Machine-learning estimates for known or invented materials (not first-principles results).

With ML-RPBE, we obtain for the (010) face of La₂Zn₅Sn (Cmcm, orthorhombic) an E_ads(N) from RPBE of -0.81 eV.
With ML-DD-RSH-CAM, we obtain for a substitutional Cu dopant in silicon (Cmcm, orthorhombic) (remark: further charges may be stable) a (0/1−) defect level above the top of the valence band of 0.39 eV.
With ML-r2SCAN meta-GGA, we obtain for Na₄MnGe₂Se₆ (C2, monoclinic) (at 300 K) a lattice thermal conductivity κ_pure of isotopically pure material of 0.71 W/m-K.
Calculations on Pb₂Ti₃Se₈ (C2/m, monoclinic) with ML-r²SCAN+U yield a K0 of 41.9 GPa.
Calculations on Rb₂SrBr₄ (Pbam, orthorhombic) with ML-r²SCAN+D4 yield a K0 of 15.9 GPa.
Calculations on PbHf₂Ge₉O₂₄ (P-31m, trigonal) with ML-r²SCAN and r²SCAN+rVV10 yield an optical permittivity ε_opt of 4.45.
Calculations on V3Zr2Ir (Cmmm) with ML-r2SCAN meta-GGA yield an estimated band gap of 0.00 eV.
With ML-HSE06 with spin-orbit coupling where it matters, over all directions, we obtain for InGaPS (Cmc21) a conduction-band effective mass of 0.31 m_e.
With ML-HSE06+SOC, we obtain for the SiGe (Ge content 50%)/SiGe (Ge content 40.625%) heterojunction, (001) orientation, at the in-plane lattice constant of Si₀.₄₃₇₅Ge₀.₅₆₂₅ (remark: this method failed a lab check) a conduction band discontinuity ΔEc (positive if higher in the second layer) of -0.09 eV.
Calculations on La₃Bi₇ (Cmmm, orthorhombic) with ML-PBEsol+SOC yield a resistivity ρ at 300 K of 71 micro-ohm cm.
Calculations on CeHS (P6₃/mmc, hexagonal) with ML-r²SCAN+rVV10 yield an average linear thermal expansivity at room temperature of 11.5 ppm/K.
With ML-HSE06 hybrid DFT, we obtain for Rb₂SeO₃ (C2/m, monoclinic) an optical permittivity ε_opt of 2.47.